Note: every value here is a machine-learned estimate of the named method's result; none was calculated or measured. Some random noise has been added.

When chromium at a substitutional site neighboring calcium at a substitutional site (Cr_{Si}–Ca_{Si}) in Si is treated with ML-predicted HSE06, the Eb for neutral pair from neutral constituents (positive means attraction) is about 2.21 eV.
Here the interface segregation energy for Se on a host lattice site at the boundary between Si(001) and a film of HfN (rock salt) (remark: an idealized interface) is given by ML-predicted r2SCAN as -0.9 eV.
The ML-predicted r2SCAN data give the segregation energy (minimum dopant energy over interface sites minus its energy within the semiconductor) for a substitutional As atom at the interface of V3Pd on Si(110) (remark: an idealized interface) as about -0.7 eV.
As for one Sn atom in place of a host Si atom at the interface that Si(110) forms with CuTe (remark: an idealized interface), the best-site segregation energy (interface minus semiconductor interior) with ML-predicted r2SCAN comes out at about -0.1 eV.
As for Ru_Ge-Y_Ge in germanium, the binding energy (positive if they attract) (between neutral defects) with ML-predicted HSE06 comes out at 1.48 eV.
In the ML-predicted r2SCAN description of an extra Co atom between lattice sites at the Ti3Ga/Si(111) interface (remark: an idealized interface), the segregation energy per dopant atom is -2.8 eV.
[ML-predicted HSE06] The binding energy for neutral pair from neutral constituents (energy cost of separating the pair) for a pair made of silicon-site aluminum and silicon-site indium in zinc-blende SiGe (ordered alloy structure) is about 0.2 eV.
Checked the ML-predicted r2SCAN dopant segregation energy (positive if the dopant prefers the semiconductor interior to every interface site) for O at an interstitial site at the SiGe(110) face beneath a layer of Y3Si5 (remark: an idealized interface) and got -1.3 eV.
Turning to an interstitial S atom at the plane of contact between Zr (hcp) and Si(111) (remark: an idealized interface), the ML-predicted r2SCAN interface segregation energy (lowest-energy interface site minus semiconductor bulk site) amounts to -3.9 eV.
The ML-predicted r2SCAN+rVV10 value of the work of separation for a layer of Ce(111) on a substrate of Sr-terminated orthorhombic perovskite-structured SrHfO3(101) with 1/3 ML of H sandwiched between them (remark: this method failed a lab check: a work of adhesion's change between two substrates) is 1.3 J/m2.
Density functional theory with ML-predicted r2SCAN puts the interface segregation energy (referenced to the dopant inside the semiconductor, negative if the best interface site attracts it) for B on the Si sublattice at the interface between a-Y2O3 and Si(001) (remark: an idealized interface; a learned potential made the glass) at -0.46 eV.
This section concerns the Ag(001)/rutile-structured MgF2(110) interface after the addition of C at a coverage of 0.58 ML (remark: this method failed a lab check: a work of adhesion's change between two substrates), whose work of separation after relaxation in ML-predicted r2SCAN+rVV10 is about 0.5 J/m2.
Evaluating the relaxed interfacial work of separation for In2O3(110) (bixbyite type) coated with CuPd(110), with 1.2e15 atoms/cm² of Ti at the boundary (remark: this method failed a lab check: a work of adhesion's change between two substrates) with ML-predicted r2SCAN+rVV10 gives 3.40 J/m2.
Entry for Si on O's site next to interstitial Cl in cubic Y2O3 (Ia-3): ML-predicted HSE06 binding energy (neutral pair from neutral constituents, energy cost of separating the pair) = 1.51 eV.
ML-predicted HSE06 | the palladium–silver complex (Pd_Si–Ag_Ge) in zinc-blende SiGe (alloy in an ordered configuration) | binding energy (positive means attraction) for neutral pair from neutral constituents | 0.8 eV
With ML-predicted r2SCAN, the work of separation for La(111) on Al-terminated 312 MAX-structured Ti3AlC2(0001) with O at 0.44 monolayer coverage between them (remark: not checked against measurements) is 1.7 J/m2.
The ML-predicted r2SCAN number for the work of separation (relaxed separated slabs minus the joined interface, per unit area, with the impurity on its preferred side) of the RuAl(110)/ζ-Fe2N-structured W2C(101) interface after the addition of Mg at 8.2 atoms per nm² (remark: not checked against measurements) is about 2.0 J/m2.
When a defect pair of Pt at an interstitial site and S at an interstitial site in diamond-cubic Ge is treated with ML-predicted HSE06, the binding energy (positive if they attract) (between neutral defects) is 0.74 eV.
